Estimated by a model fitted to DFT

| Formula | Symmetry | Case | Method | Binding energy (positive if they attract) (v_Hf(-4) + v_Hf(-4) → v_Hf–v_Hf(-8)) [eV] |
|---|---|---|---|---|
| monoclinic HfO2 | P21/c | V_Hf vacancy beside the Hf vacancy | estimated HSE06 | -1.76 |